{"compound": "Ge-Se-W-Ga glass (28 at.% Se, 25 at.% W and 10 at.% Ga, balance Ge)", "method": "ML-r2SCAN+rVV10", "remark": "a learned potential made the glass", "formation energy [eV/atom]": -0.05}
{"compound": "indium zinc hafnium tin oxide glass (Zn/(In+Zn+Hf+Sn) = 0.19, Hf/(In+Zn+Hf+Sn) = 0.15, Sn/(In+Zn+Hf+Sn) = 0.07)", "method": "ML-r2SCAN+rVV10", "remark": "a learned potential made the glass", "formation energy [eV/atom]": -2.08}
{"compound": "amorphous Ta34Hf34Zr16B16 oxide", "method": "ML-r2SCAN+rVV10", "remark": "a learned potential made the glass", "formation energy [eV/atom]": -3.27}
{"compound": "amorphous Si61Mo30Mg9 oxide", "method": "ML-r2SCAN+rVV10", "remark": "a learned potential made the glass", "formation energy [eV/atom]": -2.72}
{"compound": "zirconium aluminum silicon oxide glass (Al/(Zr+Al+Si) = 0.29, Si/(Zr+Al+Si) = 0.13)", "method": "ML-r2SCAN+rVV10", "remark": "a learned potential made the glass", "formation energy [eV/atom]": -3.44}
{"compound": "Ni-Ta-P glass (31 at.% Ta and 15 at.% P, balance Ni)", "method": "ML-r2SCAN", "remark": "a learned potential made the glass", "formation energy [eV/atom]": -0.34}
{"compound": "amorphous Al55Si32Y13 oxide", "method": "ML-r2SCAN+rVV10", "remark": "a learned potential made the glass", "formation energy [eV/atom]": -3.21}
{"compound": "tantalum magnesium oxide glass (Mg/(Ta+Mg) = 0.45)", "method": "ML-r2SCAN+rVV10", "remark": "a learned potential made the glass", "formation energy [eV/atom]": -3.04}
{"compound": "amorphous La84Hf16 oxide", "method": "ML-r2SCAN+rVV10", "remark": "a learned potential made the glass", "formation energy [eV/atom]": -3.71}
{"compound": "Se-Sn glass (18 at.% Sn, balance Se)", "method": "ML-r2SCAN+rVV10", "remark": "a learned potential made the glass", "formation energy [eV/atom]": -0.10}
{"compound": "amorphous Ge26Ag10Si31Se33", "method": "ML-r2SCAN+rVV10", "remark": "a learned potential made the glass", "formation energy [eV/atom]": 0.00}
{"compound": "ITO glass (Sn:In = 54:46)", "method": "ML-r2SCAN+rVV10", "remark": "a learned potential made the glass", "formation energy [eV/atom]": -1.76}
{"compound": "LaHfON glass (41.7 at.% La, 3.1 at.% Hf, 27.6 at.% O and 27.6 at.% N)", "method": "ML-r2SCAN+rVV10", "remark": "a learned potential made the glass", "formation energy [eV/atom]": -2.48}
{"compound": "amorphous As21Te79", "method": "ML-r2SCAN+rVV10", "remark": "a learned potential made the glass", "formation energy [eV/atom]": 0.13}
{"compound": "tantalum aluminum oxide glass (Ta0.88Al0.12O2.38)", "method": "ML-r2SCAN+rVV10", "remark": "a learned potential made the glass", "formation energy [eV/atom]": -3.04}
{"compound": "N-H-C-Sr glass (29 at.% H, 23 at.% C and 17 at.% Sr, balance N, 2.481 g/cm3)", "method": "ML-r2SCAN+rVV10", "remark": "a learned potential made the glass", "formation energy [eV/atom]": -0.73}
{"compound": "amorphous Bi32Se51S17", "method": "ML-r2SCAN+rVV10", "remark": "a learned potential made the glass", "formation energy [eV/atom]": -0.22}
{"compound": "amorphous Hf89Sr7Lu4 oxide", "method": "ML-r2SCAN+rVV10", "remark": "a learned potential made the glass", "formation energy [eV/atom]": -3.73}
{"compound": "Se-P-Si glass (28 at.% P and 18 at.% Si, balance Se)", "method": "ML-r2SCAN+rVV10", "remark": "a learned potential made the glass", "formation energy [eV/atom]": -0.19}
{"compound": "amorphous In95Ta5 oxide", "method": "ML-r2SCAN+rVV10", "remark": "a learned potential made the glass", "formation energy [eV/atom]": -1.87}
{"compound": "amorphous Ga52Sb31Sn17 oxide", "method": "ML-r2SCAN+rVV10", "remark": "a learned potential made the glass", "formation energy [eV/atom]": -1.81}
{"compound": "amorphous Nb42Ti36Zr22 oxide", "method": "ML-r2SCAN+rVV10", "remark": "a learned potential made the glass", "formation energy [eV/atom]": -3.17}
{"compound": "Si0.82C0.18:H glass (11 at.% H, 2.222 g/cm3)", "method": "ML-r2SCAN+rVV10", "remark": "a learned potential made the glass", "formation energy [eV/atom]": 0.25}
{"compound": "SiAlON glass (27 at.% Si, 11 at.% Al, 44.6 at.% O and 17.3 at.% N)", "method": "ML-r2SCAN+rVV10", "remark": "a learned potential made the glass", "formation energy [eV/atom]": -2.41}